A fitted model's guesses.

Within ML-HSE06 with spin–orbit coupling, the Ge–Si₀.₇₈₁₂₅Ge₀.₀₉₃₇₅Sn₀.₁₂₅ heterointerface on a (001) Si₀.₃₁₂₅Ge₀.₆₈₇₅ substrate (remark: this method failed a lab check) is found to have a ΔEv (Ge relative to Si₀.₇₈₁₂₅Ge₀.₀₉₃₇₅Sn₀.₁₂₅) of 0.48 eV.
A (110)-oriented surface of Li₄Ba₄Si₂Te₉ in Pbam, no. 55 was studied in ML-r2SCAN, where its γ_surf equals 0.38 J/m2.
arsenic-tellurium-selenium-sulfur glass (10 at.% As, 49 at.% Te, 5 at.% Se and 36 at.% S) was studied in ML-r2SCAN+rVV10 (remark: a learned potential made the glass), where its formation energy equals 0.10 eV per atom.
Within ML-r2SCAN+U, Li₂FeIr₄O₂₀As₄ in P1, no. 1 is found to have a bulk modulus B0 of 98 GPa.
1L-α-In₂Se₃ (octahedral In down) on a Mg(0001) electrode was studied in ML-r2SCAN+rVV10, where its unrelaxed separation energy per unit area equals 3.43 J/m2.
Within ML-HSE06, BiSiSbO6 in P-31c is found to have a high-frequency dielectric constant ε∞ of 4.17.
Ru₁₂Ga₃Zr₁₅Hf₈ in Cmm2, no. 35 was studied in ML-r2SCAN, where its enthalpy of formation equals -0.57 eV per atom.
Within ML-r2SCAN+rVV10 with HSE06 band edges, the cubic DyH₂(111)/tetragonal PbTiO₃(100) interface (remark: this method failed a lab check; 4f levels left out) is found to have an electron Schottky barrier of 0.11 eV.
Within ML-r2SCAN, BaIrSbBe₆ in P312, no. 149 is found to have a bulk modulus B0 of 72 GPa.
Within ML-r2SCAN+rVV10, LaC in P4₂/mnm, no. 136 is found to have a bulk modulus B0 of 74 GPa.
Within ML-HSE06+D3, Mg6AlIn2Ag3Te12 in P-1 is found to have a predicted band-gap energy of 2.09 eV.
Within ML-DD-RSH-CAM, antisite sulfur on the beryllium sublattice (S_Be) in BeMgS₂ in Pna2₁, no. 33 (remark: further charges may be stable) is found to have a trap level Et − Ev (0/1−) of 2.89 eV.
Zn(0001) on TiB(210) was studied in ML-r2SCAN+rVV10 (remark: this method failed a lab check), where its interfacial work of separation equals 2.56 J/m2.
GaNbY in P4/nmm, no. 129 was studied in ML-HSE06, where its predicted band-gap energy equals 0.00 eV.
Ga₄Pt₄Sc₃ in Immm, no. 71 was studied in ML-r2SCAN, where its predicted band-gap energy equals 0.00 eV.
Within ML-r2SCAN, the (01-18) surface of Zn2Ga2Al2As4SeTe in P3m1 is found to have a γ_surf of 0.60 J/m2.